Rough figures, taken from calculations and perturbed at random

{"compound": "hexagonal La2O3", "space_group": "P-3m1", "system": "Hf replacing a La atom next to an extra, interstitial O atom", "method": "approximate HSE06", "charge-conserving binding energy for Hf_La(+1) + O_i(-2) → Hf_La–O_i(-1) [eV]": 1}
{"compound": "Al2O3", "space_group": "R-3c", "system": "Ag migration by the interstitial mechanism, corundum, charge +2, unpaired electrons: 1", "method": "approximate r2SCAN", "kinetic barrier to long-range diffusion (in all three dimensions) [eV]": 2.36}
{"compound": "HfZrO4", "space_group": "Pc", "system": "Mg replacing a Hf atom next to Ta at a Hf site, an ordered alloy", "method": "approximate HSE06", "transition level above valence band (0/-1) [eV]": 0.87}
{"compound": "HfO2", "space_group": "Pca21", "system": "Ta at a Hf site beside Mg on the Hf site", "method": "approximate HSE06", "remark": "the host may rearrange around Mg_Hf–Ta_Hf(+2); a lower state of Mg_Hf–Ta_Hf(+2) may be missing; the host may rearrange around Mg_Hf(+1)", "binding energy (positive if they attract) (Fermi level at the host's own trapped hole's level) [eV]": 0.84}
{"compound": "c-Si", "system": "complex of Sb replacing a Si atom and a N_i interstitial", "method": "approximate HSE06", "E(+2/+1) − E_VBM [eV]": 0.14}
{"compound": "3C-SiC", "space_group": "F-43m", "system": "B_Si-N_C complex", "method": "approximate HSE06", "E_B (neutral) [eV]": 3.09}
{"compound": "InP", "system": "B on the In site paired with a In vacancy with charge -3, zinc-blende", "method": "approximate r2SCAN", "activation energy for migration (in all three dimensions) [eV]": 2.78}
{"compound": "wurtzite GaN", "system": "C at a N site next to In on the Ga site", "method": "approximate HSE06", "remark": "C_N–In_Ga(+5) may not be converged; the host may rearrange around C_N(+3)", "pair binding energy (C_N(+3) + In_Ga(0) + 2 h⁺ → C_N–In_Ga(+5)) [eV]": 1.87}
{"compound": "monoclinic Ga2O3", "system": "complex of the O_i defect and F occupying one O site at nearest-neighbour separation", "method": "approximate HSE06", "remark": "the host may rearrange around F_O–O_i(+2)", "pair binding energy (F_O(+1) + O_i(+1) → F_O–O_i(+2)) [eV]": -0.05}
{"compound": "α-quartz SiO2", "system": "empty Si lattice site directly beside a single Ge atom replacing Si", "method": "approximate HSE06", "remark": "Ge_Si–v_Si can rearrange into a lower defect", "charge-neutral pair binding energy [eV]": 0.24}